At the ML-r2SCAN with HSE06 band edges level, interstitial Se in LuAgSe2 (P212121) (remark: further charges may be stable) shows a transition level above valence band (0/-1) of 1.37 eV.